Estimates for ideal, clean interfaces

trigonal PtSe₂(0001) deposited on L12 NbIr₃(111) / ML-predicted r²SCAN+rVV10 / work of separation W_sep 1.9 J m-2
antifluorite K₂Te(111) deposited on trigonal TiS₂(0001) / ML-predicted r²SCAN+rVV10 / work of separation W_sep 0.4 J m-2